InAs1−xPx (x = 0.75)–In0.9375Ga0.0625As0.1875P0.8125 heterointerface, strained to InP (001) by ML-HSE06 + SOC (remark: this method failed a lab check) → ΔE_c (In0.9375Ga0.0625As0.1875P0.8125 relative to InAs0.25P0.75) 0.03 eV
AlxGa1−xSb (x = 0.125)–In0.3125Al0.375Ga0.3125As0.6875Sb0.3125 heterointerface, strained to InAs (001) by ML-HSE06 + SOC (remark: this method failed a lab check) → ΔE_c (In0.3125Al0.375Ga0.3125As0.6875Sb0.3125 relative to Al0.125Ga0.875Sb) -0.39 eV
Hg0.4375Cd0.5625S0.6875Se0.3125/In0.125Ga0.875As0.125Sb0.875 on In0.75Ga0.25As(001) by ML-HSE06 + SOC (remark: this method failed a lab check) → ΔE_c (In0.125Ga0.875As0.125Sb0.875 relative to Hg0.4375Cd0.5625S0.6875Se0.3125) 0.87 eV
Si1−xGex (x = 0.09375)–Si0.1875Ge0.6875Sn0.125 heterointerface, strained to Ge (001) by ML-HSE06 + SOC (remark: this method failed a lab check) → ΔE_c (Si0.1875Ge0.6875Sn0.125 relative to Si0.90625Ge0.09375) 0.72 eV